Machine-learning estimates, not calculations

Compound; Functional; Remark; Work of separation [J/m²]
TiRu(110) covered by TiAl3(112); ML-predicted r²SCAN+rVV10; -; 4.32
I4/mmm WSi2(101) on P63/mmc Cr2AlC(10-10); ML-predicted r²SCAN+rVV10; -; 2.18
LaN(100) covered by LaGa2(0001); ML-predicted r²SCAN+rVV10; this method failed a lab check: work of separation; 1.58
P-6m2 TaN(10-11) on I41/amd TiO2(101); ML-predicted r²SCAN+rVV10; this method failed a lab check: work of separation; 2.79
V2GaC(0001) covered by InTe(110); ML-predicted r²SCAN+rVV10; -; 2.64
SiTe2(0001) covered by Ag2F(01-11); ML-predicted r²SCAN+rVV10; -; 0.9
LaSn3(111) covered by YZn(100); ML-predicted r²SCAN+rVV10; -; 2.19
NbFeSb(110) covered by IrO2(101); ML-predicted r²SCAN+rVV10; this method failed a lab check: work of separation; 3.46
Hf(0001) on NaCl(001) (rock salt structure); ML-predicted r²SCAN+rVV10; this method failed a lab check: a work of adhesion's change between two substrates; 0.54
Co2MnGe(110) covered by V2GaC(0001); ML-predicted r²SCAN+rVV10; -; 5.19
Nb3B2(100) covered by TbHg(111); ML-predicted r²SCAN+rVV10; -; 3.36
TiAl(101) in contact with B-ended TaB2(0001); ML-predicted r²SCAN+rVV10; this method has passed no lab check, and failed one on pairs that react; 4.16